# Estimates from a network trained on simulations for materials that may not exist

an ML model of a learned potential gives a-SiTaON (26.3 at.% Si, 7.8 at.% Ta, 53.4 at.% O and 12.5 at.% N) a density of 3.62 g/cm³.
an ML model of a learned potential gives a-Si-Se-Ge (36 at.% Se and 28 at.% Ge, balance Si) a density of 3.92 g/cm³.